Properties predicted by machine learning for real and hypothetical materials (not simulated directly):

When Co4AuSnO (Cmcm) is calculated with ML-r2SCAN meta-GGA, the ε_2^inter(5 eV) is 7.44.
When tetragonal Zr₃SiGe₂Rh₄C (I-4m2) is calculated with ML-r2SCAN meta-GGA, the ε_2^inter(5 eV) is 10.3.
When SrY5Al6 (Immm) is calculated with ML-r2SCAN meta-GGA, the ε_2^inter(5 eV) is 3.94.
When hexagonal BaEuAlGaCu₂ (P6₃mc) is calculated with ML-r2SCAN meta-GGA, the ε_2^inter(5 eV) is 5.33.
When Y3NbNi2P6Ir3 (Cmc21) is calculated with ML-r2SCAN meta-GGA, the ε_2^inter(5 eV) is 9.4.
We ran ML-r2SCAN meta-GGA on trigonal Ta₁₅In₄Ga₂₄Pt (P3m1) and found that its ε_2^inter(5 eV) is 13.3.
We ran ML-r2SCAN meta-GGA on tetragonal Nb₃Pd₁₂Sn (P4/mmm) and found that its ε_2^inter(5 eV) is 7.47.
We ran ML-r2SCAN meta-GGA on rhombohedral Sn₂Ge₆C₄O (R-3m) and found that its ε_2^inter(5 eV) is 11.6.
We ran ML-r2SCAN meta-GGA on tetragonal Ca₂LaMg₅ (I4/mmm) and found that its ε_2^inter(5 eV) is 2.99.
When cubic TaNb₂Co₃Mo₆ (F-43m) is calculated with ML-r2SCAN meta-GGA, the ε_2^inter(5 eV) is 15.5.
When LaIr2Zn2 (I4/mmm) is calculated with ML-r2SCAN meta-GGA, the ε_2^inter(5 eV) is 6.74.
When tetragonal La₂InIr₃Al₄ (P-4m2) is calculated with ML-r2SCAN meta-GGA, the ε_2^inter(5 eV) is 7.59.
We ran ML-r2SCAN meta-GGA on tetragonal MgCuRh₄Sn₂ (P4/mmm) and found that its ε_2^inter(5 eV) is 6.40.
We ran ML-r2SCAN meta-GGA on monoclinic Sc₄BiAs₂Se (P2/m) and found that its ε_2^inter(5 eV) is 8.32.
When tetragonal CuAlAsF (P4/nmm) is calculated with ML-r2SCAN meta-GGA, the ε_2^inter(5 eV) is 6.65.
When monoclinic MoPdAg₂ (P2/m) is calculated with ML-r2SCAN meta-GGA, the ε_2^inter(5 eV) is 5.91.
When monoclinic LiLu₂Mg₁₂Cu (C2/m) is calculated with ML-r2SCAN meta-GGA, the ε_2^inter(5 eV) is 2.06.
We ran ML-r2SCAN meta-GGA on tetragonal Y₆SiSe₃S₂ (P-4m2) and found that its ε_2^inter(5 eV) is 6.19.
When cubic ScAl₃ (Pm-3m) is calculated with ML-r2SCAN meta-GGA, the ε_2^inter(5 eV) is 11.2.
We ran ML-r²SCAN+rVV10 on tetragonal La₂BeGaBi (P4/mmm) and found that its ε_2^inter(5 eV) is 8.36.
When tetragonal ScAg₁₀Ge₂ (P-4m2) is calculated with ML-r2SCAN meta-GGA, the ε_2^inter(5 eV) is 4.75.
We ran ML-r2SCAN meta-GGA on monoclinic TaAl₆ZnInSn (C2/m) and found that its ε_2^inter(5 eV) is 5.86.
We ran ML-r2SCAN meta-GGA on Ti3Ni2Rh (P2/m) and found that its ε_2^inter(5 eV) is 10.8.
When Mg3InZr2 (Cmmm) is calculated with ML-r2SCAN meta-GGA, the ε_2^inter(5 eV) is 7.20.
When tetragonal In₄Ag₃Zn (P4/mmm) is calculated with ML-r2SCAN meta-GGA, the ε_2^inter(5 eV) is 1.98.
When trigonal SrCa₃In₈Ge₁₆Ir₁₆ (P-3) is calculated with ML-r2SCAN meta-GGA, the ε_2^inter(5 eV) is 11.3.
We ran ML-r²SCAN+rVV10 on CsY2Zr3N6 (P-3m1) and found that its ε_2^inter(5 eV) is 5.47.
We ran ML-r2SCAN meta-GGA on monoclinic MnCoPt₂ (P2/m) and found that its ε_2^inter(5 eV) is 6.66.
When tetragonal Y₂MgGe₂ (P4/mbm) is calculated with ML-r2SCAN meta-GGA, the ε_2^inter(5 eV) is 8.7.
We ran ML-r2SCAN meta-GGA on VNGa2 (P4/mmm) and found that its ε_2^inter(5 eV) is 11.9.
We ran ML-r2SCAN meta-GGA on tetragonal LiRh₂Si₂ (P4/mbm) and found that its ε_2^inter(5 eV) is 8.5.
When orthorhombic Ag₇Hg₅ (Pmm2) is calculated with ML-r2SCAN meta-GGA, the ε_2^inter(5 eV) is 2.84.